Properties predicted by machine learning for possibly hypothetical materials (not calculations):

Within ML-r2SCAN, Ga3ScO6 in C2/m is found to have an elastic modulus of 181 GPa. Cs4Mg4(AsO3)3(BO3) in R3 was studied in ML-r2SCAN, where its elastic modulus equals 42.0 GPa. Within ML-r2SCAN, La6NiIn5 in Cmmm is found to have an elastic modulus of 47.7 GPa. Within ML-r2SCAN, Cd4O3Te in P-43m is found to have an elastic modulus of 39.5 GPa. Ni5InP in P4/mmm was studied in ML-r2SCAN, where its elastic modulus equals 209 GPa. Within ML-r2SCAN, Hf2TiO6 in P-31m is found to have an elastic modulus of 295 GPa. Within ML-r2SCAN, Mg6Sc3Cu8Ag7 in P-1 is found to have an elastic modulus of 85 GPa. Within ML-r2SCAN, Ti9CoIrO6 in P-3 is found to have an elastic modulus of 255 GPa. Within ML-r2SCAN+rVV10, CaMn(BO3)2 in R-3 is found to have an elastic modulus of 184 GPa. Ba3InPt12Au2 in P31m was studied in ML-r2SCAN, where its elastic modulus equals 127 GPa. K3Ta2W3F28 in P21/c was studied in ML-r2SCAN+rVV10, where its elastic modulus equals 25.4 GPa. Within ML-r2SCAN, ScNi3Ge2 in P63/mmc is found to have an elastic modulus of 161 GPa.